Surrogate-model predictions

Calculations on cubic GaSb (110) covered by spinel ZnCr2O4 (110) with surrogate r2SCAN+rVV10 yield a work of separation of 1.3 J/m². Calculations on FeSi-type PdGa (100) covered by tetragonal TiAl (101) with surrogate r2SCAN+rVV10 yield a work of separation of 3 J/m².